A fitted model's guesses for materials that may not exist:

Cs4Cu2BiP (Amm2)
functional: ML-r²SCAN
bulk modulus: 15 GPa